Machine-learning estimates, not calculations

formula, symmetry, case, functional, result
alpha-Al2O3, R-3c, Ca on Al's site next to Na on Al's site, ML-estimated HSE06, "pairing energy (Ca_Al^{•} + Na_Al^{•} → (Ca_Al–Na_Al)^{••}, > 0 is attractive) 0.99 eV"
α-quartz SiO2, -, beryllium–boron defect pair (BeSi–BSi), ML-HSE06, "pairing energy (B_Si′ + Be_Si^{×} → (B_Si–Be_Si)′, > 0 is attractive) 1.43 eV"
ceria (CeO2), Fm-3m, Ag on Ce's site next to interstitial Fe, ML-estimated HSE06, "pairing energy (Ag_Ce′′′ + Fe_i^{×} → (Ag_Ce–Fe_i)′′′, > 0 is attractive) 0.86 eV"
GaN, -, silicon–bromine defect pair (SiGa–BrN), surrogate HSE06, "pairing energy (Fermi energy at the conduction band edge, > 0 is attractive) 0.16 eV"
sinoite (Si2N2O), -, titanium–iodine defect pair (TiSi–IO), ML-HSE06, "pairing energy (Fermi energy at mid-gap, > 0 is attractive) 0.75 eV"
cubic BAs, F-43m, Hf on B's site next to I on As's site, surrogate HSE06, "pairing energy (Hf_B^{•} + I_As^{×} + e⁻ → (Hf_B–I_As)^{×}, > 0 is attractive) 0.52 eV"
C, Fd-3m, B on C's site next to Si on C's site, ML-predicted HSE06, "pairing energy (B_C′ + Si_C^{×} + h⁺ → (B_C–Si_C)^{×}, > 0 is attractive) 0.29 eV"
ZnO, -, hydrogen–iron defect pair (H_i–Fe_i), estimated HSE06, "pairing energy (Fe_i^{••} + H_i^{•} → (Fe_i–H_i)^{•••}, > 0 is attractive) -0.79 eV"
MgO, Fm-3m, K on Mg's site next to Mg on O's site, surrogate HSE06, "pairing energy (K_Mg^{×} + Mg_O^{••••} → (K_Mg–Mg_O)^{••••}, > 0 is attractive) 2.83 eV"
zinc-blende Si0.5Ge0.5, -, "nitrogen–niobium defect pair (N_i–Nb_Ge), long-range-ordered alloy", ML-estimated HSE06, "pairing energy (Nb_Ge^{•} + N_i′ → (Nb_Ge–N_i)^{×}, > 0 is attractive) 1.24 eV"
rhombohedral LaAlO3, R-3c, yttrium–rhenium defect pair (YAl–ReAl), ML-HSE06, "pairing energy (Re_Al^{•} + Y_Al^{×} → (Re_Al–Y_Al)^{•}, > 0 is attractive) 0.13 eV"
4H-SiC, P6_3mc, zinc–carbon defect pair (ZnSi–CSi), surrogate HSE06, "pairing energy (C_Si^{×} + Zn_Si′′ → (C_Si–Zn_Si)′′, > 0 is attractive) 0.08 eV"
zinc-blende BN, -, silicon–phosphorus defect pair (SiN–PN), ML-estimated HSE06, "pairing energy (P_N^{×} + Si_N′ → (P_N–Si_N)′, > 0 is attractive) -0.17 eV"
ZrSiO4, I4_1/amd, molybdenum–aluminum defect pair (MoSi–AlSi), ML-estimated HSE06, "pairing energy (Fermi energy at the valence band edge, > 0 is attractive) -0.04 eV"
diamond cubic Si, Fd-3m, interstitial Co next to interstitial Cr, ML-HSE06, "pairing energy (Co_i^{×} + Cr_i^{×} → (Co_i–Cr_i)^{×}, > 0 is attractive) 0.58 eV"
ordered Hf0.5Zr0.5O2, Pc, "lithium–lanthanum defect pair (LiZr–LaZr), long-range-ordered alloy", ML-predicted HSE06, "pairing energy (La_Zr^{×} + Li_Zr^{•} → (La_Zr–Li_Zr)^{•}, > 0 is attractive) 1.32 eV"